* tetragonal Cu2HgSiTe4(001) with a tetragonal PrOBr(001) overlayer: ML-r²SCAN+rVV10 with HSE06 band edges (remark: 4f levels left out) valence-band edge of PrOBr above that of Cu2HgSiTe4 -3.07 eV
* CdSe (F-43m): ML-r²SCAN+rVV10, averaged at 300 K average hole effective mass 0.75 m_0
* Ga7InAs8 (F-43m, no. 216), substitutional O impurity at the As site (O_{As}), under the most favorable growth conditions for the defect: ML-r²SCAN with HSE06 band edges (remark: further charges may be stable) defect formation energy with EF halfway between the VBM and CBM 2.08 eV
* Li2B6O9F2 (Cc), O vacancy: ML-r²SCAN with HSE06 band edges (remark: further charges may be stable) (0/-) defect level above the top of the valence band 7.17 eV
* amorphous Si0.49B0.26Al0.25O1.745: ML-r²SCAN+rVV10 (remark: a learned potential made the glass) elastic modulus (E) 61 GPa
* Co(0001)/Ru-terminated RuSi(111): ML-r²SCAN+rVV10 (remark: this method failed a lab check) separation work 3.71 J m⁻²
* PtTe (201) (P42/mmc, no. 131): ML-RPBE CO adsorption energy using the revised PBE functional of Hammer, Hansen and Nørskov -1.13 eV
* CrO2 (001) (I41/amd, no. 141): ML-r2SCAN workfunction 6.34 eV
* MnTiGe2 (Immm, no. 71): ML-PBEsol predicted band gap 0.00 eV
* Mn12Y2P7 (P-6, no. 174): ML-r²SCAN+rVV10 E_f -0.76 eV atom⁻¹
* Mo2TiSb (101) (P42/mmc, no. 131): ML-r2SCAN DFT-r2SCAN adsorption energy of atomic hydrogen -1.09 eV
* Pb(111)/MoB2(10−14): ML-r²SCAN+rVV10 (remark: this method failed a lab check) separation work 1.63 J m⁻²